Learned estimates of DFT results for possibly hypothetical materials:

[ML-DFT-r2SCAN] KTaMnSnRuAu (C2/c, no. 15): cohesive energy = 4.4 eV/atom
[ML-DFT-r2SCAN] Ca5Pb3Hf8O24 (Pmc21): cohesive energy = 6.8 eV/atom
[ML-DFT-r2SCAN] PtAl₆Ge₂ (P6̄2m, no. 189): cohesive energy = 4.1 eV/atom
[ML-DFT-r2SCAN] Ba₂Ni₇AuP₃ (I4̄m2, no. 119): cohesive energy = 4.4 eV/atom
[ML-r²SCAN+rVV10] Rb₅KH₆ (C2/m, no. 12): cohesive energy = 1.9 eV/atom
[ML-DFT-r2SCAN] V₄In₂WN₅ (P4̄m2, no. 115): cohesive energy = 5.5 eV/atom
[ML-DFT-r2SCAN] Ni₃Cu₄ (I4/mmm, no. 139): cohesive energy = 4.2 eV/atom
[ML-DFT-r2SCAN] Zr3MoRh2 (P-3m1): cohesive energy = 6.2 eV/atom
[ML-DFT-r2SCAN] Mn₄Ag₂Sn₄Se₁₀S₃ (P4̄, no. 81): cohesive energy = 3.5 eV/atom
[ML-DFT-r2SCAN] V₃BeIr₂ (Cmmm, no. 65): cohesive energy = 5.8 eV/atom
[ML-DFT-r2SCAN] NbCu₂Ni (Fm3̄m, no. 225): cohesive energy = 4.7 eV/atom
[ML-r²SCAN+rVV10] ordered SrSn₀.₅Si₀.₅As₂ (I4̄, no. 82): cohesive energy = 3.8 eV/atom
[ML-r²SCAN+rVV10] CdAlGeAs₃ (P222₁, no. 17): cohesive energy = 3.3 eV/atom
[ML-DFT-r2SCAN] Pt₅Ag (Amm2, no. 38): cohesive energy = 5.2 eV/atom
[ML-DFT-r2SCAN] Sc₄P₃ (C222₁, no. 20): cohesive energy = 5.2 eV/atom
[ML-DFT-r2SCAN] La₈Ge₄Pd₁₁Pb₅Au₄ (P3m1, no. 156): cohesive energy = 4.6 eV/atom
[ML-DFT-r2SCAN] PtGe (Pnma): cohesive energy = 5.2 eV/atom
[ML-r²SCAN+rVV10] C₂₀H₂₄As₂Br₂O₄S₄ (P1̄, no. 2): cohesive energy = 4.5 eV/atom
[ML-DFT-r2SCAN] NaI₄O₁₂ (Immm, no. 71): cohesive energy = 2.7 eV/atom
[ML-DFT-r2SCAN] RbIn₃Ta₃WCu₁₂ (Cm, no. 8): cohesive energy = 4.3 eV/atom
[ML-DFT-r2SCAN] BeCo₂S₄ (Fd3̄m, no. 227): cohesive energy = 4.3 eV/atom
[ML-DFT-r2SCAN] CeCd(PO₄)₂ (I4̄m2, no. 119): cohesive energy = 5.5 eV/atom
[ML-DFT-r2SCAN] YRhAl₄ (Pmma, no. 51): cohesive energy = 4.7 eV/atom
[ML-DFT-r2SCAN] Ac9Al3N2 (P-3m1): cohesive energy = 4.2 eV/atom
[ML-DFT-r2SCAN] HfTiMoO7 (Cmcm): cohesive energy = 6.5 eV/atom
[ML-DFT-r2SCAN] Ca₂PtRuO₆ (C2/m, no. 12): cohesive energy = 5.2 eV/atom
[ML-DFT-r2SCAN] HfMnCu₄Ag₂ (I4₁/amd, no. 141): cohesive energy = 3.9 eV/atom
[ML-r²SCAN+rVV10] Ag3ThBr8 (R-3m): cohesive energy = 3.3 eV/atom
[ML-DFT-r2SCAN] NiTiHf₃Ho₅ (R3m, no. 160): cohesive energy = 5.0 eV/atom
[ML-r²SCAN+rVV10] CaDy₂Hf₄S₁₂ (P3̄1m, no. 162): cohesive energy = 6.0 eV/atom
[ML-DFT-r2SCAN] TaCo2Rh (Fm-3m): cohesive energy = 6.0 eV/atom
[ML-DFT-r2SCAN] CrAgAl₂ (P4/mmm, no. 123): cohesive energy = 3.5 eV/atom